Predictions of a model fitted to DFT.

When NiRu2Ir9 in P4/mmm is calculated with ML-r²SCAN, the energy advantage of parallel spin alignment over the best alternative arrangement is 3 meV per magnetic atom.

When Ti4Mo2Ga3C3 in C2/c is calculated with ML-r²SCAN, the energy advantage of parallel spin alignment over the best alternative arrangement is -1 meV per magnetic atom.

We ran ML-r2SCAN+U+rVV10 on Bi2NiO4 in P-1 and found that its energy advantage of parallel spin alignment over the best alternative arrangement is -17 meV per magnetic atom.

We ran ML-HSE06 on KGdHgWO6 in P2_1/m and found that its energy advantage of parallel spin alignment over the best alternative arrangement is -1 meV per magnetic atom.

We ran ML-r²SCAN on VMo4Ge3 in I4/mcm and found that its energy advantage of parallel spin alignment over the best alternative arrangement is -4 meV per magnetic atom.

We ran ML-r2SCAN+U on MgMnPb2O6 in R3 and found that its energy advantage of parallel spin alignment over the best alternative arrangement is -1 meV per magnetic atom.

When Rh2CuSe4 in C2/m is calculated with ML-r²SCAN, the energy advantage of parallel spin alignment over the best alternative arrangement is -2 meV per magnetic atom.

When Lu12Mo4Zn18CoAl in P-3m1 is calculated with ML-r²SCAN, the energy advantage of parallel spin alignment over the best alternative arrangement is -7 meV per magnetic atom.

When AuMoIn26Sb26 in Pmma is calculated with ML-r2SCAN+rVV10, the energy advantage of parallel spin alignment over the best alternative arrangement is -4 meV per magnetic atom.

We ran ML-r2SCAN+U on Sc2CoRuO6 in P4mm and found that its energy advantage of parallel spin alignment over the best alternative arrangement is -39 meV per magnetic atom.

When CaGe2VO7 in C2 is calculated with ML-r2SCAN+U, the energy advantage of parallel spin alignment over the best alternative arrangement is -1 meV per magnetic atom.

We ran ML-r²SCAN on U2AsN2 in P-3m1 and found that its energy advantage of parallel spin alignment over the best alternative arrangement is 13 meV per magnetic atom.

We ran ML-r²SCAN on Zr6InGaRe16 in P-3 and found that its energy advantage of parallel spin alignment over the best alternative arrangement is 1 meV per magnetic atom.

We ran ML-r²SCAN on Zn3Fe2Ni6 in P-42_1m and found that its energy advantage of parallel spin alignment over the best alternative arrangement is 13 meV per magnetic atom.

We ran ML-r2SCAN+U on CrMo2O6 in P42/mnm and found that its energy advantage of parallel spin alignment over the best alternative arrangement is 7 meV per magnetic atom.

When Na2UPa7Cu6O24 in P3m1 is calculated with ML-r²SCAN, the energy advantage of parallel spin alignment over the best alternative arrangement is 0 meV per magnetic atom.